Surrogate-model predictions

hexagonal Hf2S(10-12) grown on tetragonal Zr2Si(101) was studied in surrogate r2SCAN+rVV10, where its work per unit area to separate the interface into two free surfaces equals 3.31 J/m2.
Within surrogate r2SCAN+rVV10, cubic SrHg(100) grown on cubic VFeSb(110) (remark: this method failed a lab check: work of separation) is found to have a work per unit area to separate the interface into two free surfaces of 2.09 J/m2.
Within surrogate r2SCAN+rVV10, cubic ZnGa2O4(110) grown on orthorhombic BaZnF4(010) is found to have a work per unit area to separate the interface into two free surfaces of 0.84 J/m2.
Within surrogate r2SCAN+rVV10, face-centered cubic Ac(111) grown on cubic ScPd3(110) is found to have a work per unit area to separate the interface into two free surfaces of 3.44 J/m2.
Pm-3m SrHg(110) on Pm-3n W(100) was studied in surrogate r2SCAN+rVV10, where its work per unit area to separate the interface into two free surfaces equals 2.4 J/m2.
TiAl3-type NbGa3(101) grown on γ-Ni(111) was studied in surrogate r2SCAN+rVV10, where its work per unit area to separate the interface into two free surfaces equals 3.59 J/m2.
Within surrogate r2SCAN+rVV10, I4/mmm Pt2Si(101) on P63/mcm Sc5Si3(0001) is found to have a work per unit area to separate the interface into two free surfaces of 3.38 J/m2.
tetragonal TaMoN(001) grown on orthorhombic AlGaN2(010) [wurtzite (10-10)] was studied in surrogate r2SCAN+rVV10 (remark: this method failed a lab check: work of separation), where its work per unit area to separate the interface into two free surfaces equals 1.94 J/m2.
P6/mmm CoSn(20-21) on Fm-3m Ir(110) was studied in surrogate r2SCAN+rVV10, where its work per unit area to separate the interface into two free surfaces equals 3.93 J/m2.
monoclinic MgV2O6(10-1) grown on cubic perovskite KTaO3(110) was studied in surrogate r2SCAN+rVV10, where its work per unit area to separate the interface into two free surfaces equals 0.7 J/m2.
Within surrogate r2SCAN+rVV10, Fm-3m ThSe(100) on P63/mmc MoTe2(0001) (remark: this method failed a lab check: work of separation) is found to have a work per unit area to separate the interface into two free surfaces of 0.66 J/m2.
cubic V3Sn(100) grown on rhombohedral Ga3PO7(11-20) was studied in surrogate r2SCAN+rVV10 (remark: this method failed a lab check: work of separation), where its work per unit area to separate the interface into two free surfaces equals 2.95 J/m2.